Estimates for ideal, clean interfaces

| Formula | Theory | Remark | Result |
|---|---|---|---|
| Fd-3m LuRh2(111) on F-43m InAs(100) | ML-predicted r²SCAN+rVV10 | this method failed a lab check: work of separation | work of separation (WoS) 2.57 J m-2 |
| Zr₂N₂S(0001) [P6₃/mmc]/SiC(111)B [F-43m] stack | ML-predicted r²SCAN+rVV10 | - | work of separation (WoS) 1.59 J m-2 |
| AgBr(100) [Fm-3m]/SnTe(100) [Fm-3m] stack | ML-predicted r²SCAN+rVV10 | - | work of separation (WoS) 0.47 J m-2 |
| Co(10-10) [P6₃/mmc]/YSi₂(101) [I4₁/amd] stack | ML-predicted r²SCAN+rVV10 | - | work of separation (WoS) 3.6 J m-2 |
| Fm-3m ScB12(111) on P-3m1 Nd2O2S(0001) | ML-predicted r²SCAN+rVV10 | this method failed a lab check: work of separation | work of separation (WoS) 1.68 J m-2 |
| Al(100) [Fm-3m]/MgSe₂(110) [Pa-3] stack | ML-predicted r²SCAN+rVV10 | this method failed a lab check: work of separation | work of separation (WoS) 1.01 J m-2 |
| Y₅Ge₃(10-10) [P6₃/mcm]/TaN(11-20) [P-62m] stack | ML-predicted r²SCAN+rVV10 | - | work of separation (WoS) 3.2 J m-2 |
| YOF(0001) [R-3m]/DyCl₃(021) [Cmcm] stack | ML-predicted r²SCAN+rVV10 | - | work of separation (WoS) 0.35 J m-2 |
| Pd₇Se₂(001) [P2₁/c]/Bi₂GeO₅(110) [Cmc2₁] stack | ML-predicted r²SCAN+rVV10 | this method failed a lab check: work of separation | work of separation (WoS) 0.94 J m-2 |
| La(100) [Fm-3m]/AlP(100) [F-43m] stack | ML-predicted r²SCAN+rVV10 | this method failed a lab check: work of separation | work of separation (WoS) 2.58 J m-2 |
| ZrGe(001) [Pnma]/Tm(0001) [P6₃/mmc] stack | ML-predicted r²SCAN+rVV10 | - | work of separation (WoS) 2.75 J m-2 |
| Cu₃Au(111)/LiCl(110) (rock salt structure) stack | ML-predicted r²SCAN+rVV10 | this method failed a lab check: a work of adhesion's change between two substrates | interfacial cleavage energy 0.44 J m-2 |
| Hf₃Te₂(001) [I4/mmm]/V₃B₂(100) [P4/mbm] stack | ML-predicted r²SCAN+rVV10 | - | work of separation (WoS) 1.47 J m-2 |
| W₅Si₃(100) [I4/mcm]/LuVO₄(110) [I4₁/amd] stack | ML-predicted r²SCAN+rVV10 | this method failed a lab check: work of separation | work of separation (WoS) 1.26 J m-2 |
| CuScO₂(11-20) [P6₃/mmc]/Cu₂ZnSnSe₄(100) [I-4] stack | ML-predicted r²SCAN+rVV10 | - | work of separation (WoS) 0.65 J m-2 |
| Zn(0001)/B-terminated VB₂(0001) (aluminium diboride structure) stack | ML-predicted r²SCAN+rVV10 | this method has passed no lab check, and failed one on pairs that react | interfacial cleavage energy 1.79 J m-2 |
| BaHfN₂(001) [P4/nmm]/Cu₃NbSe₄(100) [P-43m] stack | ML-predicted r²SCAN+rVV10 | - | work of separation (WoS) 1.31 J m-2 |
| I41/amd Mo2N(001) on Fd-3m MgCu2(100) | ML-predicted r²SCAN+rVV10 | - | work of separation (WoS) 2.82 J m-2 |
| P63/mmc Zr(0001) on Pm-3m ScAl3(110) | ML-predicted r²SCAN+rVV10 | - | work of separation (WoS) 3.35 J m-2 |
| TaSi₂(10-10) [P6₄22]/Ca₂SnO₄(101) [Pbam] stack | ML-predicted r²SCAN+rVV10 | this method failed a lab check: work of separation | work of separation (WoS) 2.17 J m-2 |
| LaCd(110) [Pm-3m]/Hf₅Te₄(100) [I4/m] stack | ML-predicted r²SCAN+rVV10 | - | work of separation (WoS) 1.2 J m-2 |
| Al(100) [Fm-3m]/YIr₂(111) [Fd-3m] stack | ML-predicted r²SCAN+rVV10 | - | work of separation (WoS) 3.94 J m-2 |
| CoPt(100) [P4/mmm]/SrCN₂(11-20) [R-3m] stack | ML-predicted r²SCAN+rVV10 | this method failed a lab check: work of separation | work of separation (WoS) 1.02 J m-2 |
| R-3c Ni3C(11-23) on P6/mmm NbAu2(10-10) | ML-predicted r²SCAN+rVV10 | - | work of separation (WoS) 4.58 J m-2 |
| NaErS₂(0001) [R-3m]/TeO₂(110) [P4₁2₁2] stack | ML-predicted r²SCAN+rVV10 | - | work of separation (WoS) 1.03 J m-2 |
| TmIn₃(110) [Pm-3m]/CaPtO₃(110) [Cmcm] stack | ML-predicted r²SCAN+rVV10 | this method failed a lab check: work of separation | work of separation (WoS) 3.94 J m-2 |
| C2/m Hf2Te(001) on Pm-3m ErMg(100) | ML-predicted r²SCAN+rVV10 | - | work of separation (WoS) 1.77 J m-2 |
| Pbcn W2C(101) on P-3m1 NiTe2(0001) | ML-predicted r²SCAN+rVV10 | - | work of separation (WoS) 2.51 J m-2 |
| SrBi₂O₄(100) [C2/m]/Cu₂CdGeTe₄(110) [I-42m] stack | ML-predicted r²SCAN+rVV10 | - | work of separation (WoS) 0.43 J m-2 |
| W₂C(010) [Pbcn]/NiAl(111) [Pm-3m] stack | ML-predicted r²SCAN+rVV10 | - | work of separation (WoS) 4.78 J m-2 |
| RbErO₂(10-14) [R-3m]/BaNiF₆(10-10) [R-3m] stack | ML-predicted r²SCAN+rVV10 | - | work of separation (WoS) 1.19 J m-2 |
| W(110) [Pm-3n]/Ta₆S(100) [C2/c] stack | ML-predicted r²SCAN+rVV10 | - | work of separation (WoS) 5.89 J m-2 |